Estimates, from a fitted model

For each compound: ML-estimated formation enthalpy [eV per atom]; ML-estimated volume per atom [Å³]
NdIO is -2.98 25.3
LaV₅Zn₂SiO₁₈ is -2.55 13.23
Ca₃Tl₃PbBr₁₁ is -1.61 33.6
RbCoO2 is -1.47 16.26
SmAlZn₂ is -0.47 19.57
Y₆Ta₂NiBr₂O₂₀ is -2.81 13.30
GePt₃ is -0.40 14.82
Al₀.₉₇B₀.₀₃N (P6₃mc) is -1.62 10.28